Estimates for ideal, clean interfaces

* AuSn4(010)/ZnSe2(100) stack: surrogate r2SCAN+rVV10 (remark: this method failed a lab check: work of separation) ideal work of separation (W_sep) 0.6 J/m²
* YSi(001)/RuAl(100) stack: surrogate r2SCAN+rVV10 ideal work of separation (W_sep) 4.6 J/m²
* GdTaO4(001)/AlGa3N4(010) [wurtzite (11-20)] stack: surrogate r2SCAN+rVV10 ideal work of separation (W_sep) 2.5 J/m²
* I41/amd YSi2(001) on P4/nmm LaOF(001): surrogate r2SCAN+rVV10 (remark: this method failed a lab check: work of separation) ideal work of separation (W_sep) 1.2 J/m²
* Ca(111) on HfO2(111) (baddeleyite type): surrogate r2SCAN+rVV10 (remark: this method failed a lab check: a work of adhesion's change between two substrates) separation work 1.3 J/m²
* Nb3S4(10-10)/Sc2Se3(001) stack: surrogate r2SCAN+rVV10 (remark: this method failed a lab check: work of separation) ideal work of separation (W_sep) 1.1 J/m²
* Zr(0001) on WO3(001) (monoclinic tungsten trioxide structure): surrogate r2SCAN+rVV10 (remark: this method failed a lab check: a work of adhesion's change between two substrates) separation work 3.4 J/m²
* hexagonal CdS(10-10)/RbTmS2(0001) stack: surrogate r2SCAN+rVV10 ideal work of separation (W_sep) 0.3 J/m²
* cubic La(111)/cubic C(110) stack: surrogate r2SCAN+rVV10 (remark: this method failed a lab check: work of separation) ideal work of separation (W_sep) 3.9 J/m²
* Ta2N(0001)/CaAl4O7(100) stack: surrogate r2SCAN+rVV10 (remark: this method failed a lab check: work of separation) ideal work of separation (W_sep) 2.2 J/m²
* Pm-3m HfIr3(111) on P-3m1 MgCl2(0001): surrogate r2SCAN+rVV10 (remark: this method failed a lab check: work of separation) ideal work of separation (W_sep) 0.4 J/m²
* Fm-3m Pt(110) on Pnnm CaBr2(010): surrogate r2SCAN+rVV10 (remark: this method failed a lab check: work of separation) ideal work of separation (W_sep) 0.9 J/m²
* Fm-3m PbSe(100) on F-43m ScPtSb(110): surrogate r2SCAN+rVV10 ideal work of separation (W_sep) 1.1 J/m²
* TaC(100)/PbSe(111) stack: surrogate r2SCAN+rVV10 (remark: this method failed a lab check: work of separation) ideal work of separation (W_sep) 0.6 J/m²
* Cu(111) on SrMoO4(112) (scheelite structure): surrogate r2SCAN+rVV10 (remark: this method failed a lab check: a work of adhesion's change between two substrates) separation work 0.7 J/m²
* RhTe(10-10)/Fe3O4(110) stack: surrogate r2SCAN+rVV10 ideal work of separation (W_sep) 1.9 J/m²